Approximate values: calculated results with some random noise added.

With the approximate HSE06 + spin-orbit coupling functional, the conduction band offset of the second layer with respect to the first layer for the CdSe₁₋ₓTeₓ (x = 0.75)–InSb heterointerface (substrate: InSb(110)) (remark: this method failed a lab check: barrier for electrons) works out to -0.2 eV.
The approximate DFT-r2SCAN value of the energy to transfer the dopant from the GaAs interior to the interface for Sn in place of Al or Ga at the interface of Al0.5Ga0.5As on GaAs(001) (0.78×10¹⁴ per cm²) is -0.02 eV.
Approximate DFT-r2SCAN | Mg on Al's site next to a vacancy of N in wurtzite AlN (P63mc) | charge-state transition level (0/-1) referenced to the VBM | about 4.27 eV
Next is N migration by the vacancy mechanism in SnO (P4/nmm, tetragonal, on O's site, paired with a vacancy of O, charge +1), where approximate DFT-HSE06 puts the E_mig within the (0 0 1) plane at 1.06 eV.
In the case of Be in place of Ge or Si at the interface of Ge on Si(110) (1.59×10¹⁴ per cm²), the ΔE (substituting for Ge in Ge atomic layer 2, relative to the main interface site) from approximate DFT-HSE06 is 0.02 eV.
Q: What is the approximate DFT-r2SCAN energy for In-site substitution in the In₀.₅Al₀.₅As interior with respect to the main interfacial site for substitutional Fe on the Al, Ga or In site at the In₀.₅Al₀.₅As/In₀.₅Ga₀.₅As(001) heterointerface (areal density 1.44 × 10¹⁴ cm⁻²)? A: about 0.13 eV.
